Rough figures, taken from calculations and perturbed at random.

For the N_O-F_i complex in m-hafnia (remark: N_O–F_i(+2) can rearrange into a lower defect; the host may rearrange around N_O–F_i(+2); N_O–F_i(0) can rearrange into a lower defect; N_O–F_i can rearrange into a lower defect), approximate DFT-HSE06 gives the (+2/0) level's depth below the conduction band minimum as 3.94 eV.
This section concerns Ga migration by the vacancy mechanism in ZnO (P63mc, wurtzite, on Zn's site, paired with a vacancy of Zn, charge -1), whose migration barrier within the (0 0 1) plane in approximate DFT-r2SCAN is about 2.0 eV.
This section concerns a-ZrO2 with a Sc3Pt metal gate (remark: a learned potential made the glass), whose ideal work of separation with unrelaxed surfaces in approximate DFT-r2SCAN is 4.91 J/m².
[approximate DFT-r2SCAN] The segregation energy relative to bulk germanium for O_i at the Si0.5Ge0.5/Ge(001) heterointerface (0.78×10¹⁴ per cm²) (remark: the alloy is an ordered stand-in) is about -1.87 eV.
As for W Σ5(100) twist GB + N_i (site 2), the segregation energy per point defect with approximate HSE06 (Ansatz, on a learned potential's structure, coarse mesh) comes out at -3.9 eV.
Applied to the P_N-N_i complex in wurtzite gallium nitride (P63mc, No. 186), approximate DFT-HSE06 gives the pair binding energy for EF at midgap (positive if bound) as about 0.2 eV.
Here the φBn for a HfN contact on InGaP2 (001) (remark: this method failed a lab check: a barrier's change between two contacts on one III–V crystal; this method failed a lab check: a barrier's change between two nitrides or other such compounds on Si or Ge) is given by approximate r²SCAN with HSE06 band edges as about 1.1 eV.
For the F_O-N_O complex in rhombohedral LAO, the pair binding energy for EF at the VBM (positive if bound) at the approximate DFT-HSE06 level of theory is about 0.1 eV.
Property: electron barrier from ZnS0.6875Te0.3125 into Hg0.0625Mg0.9375S; system: the ZnS0.6875Te0.3125/Hg0.0625Mg0.9375S heterojunction on GaAs(001); approximate HSE06 with spin–orbit coupling value: 0.1 eV.
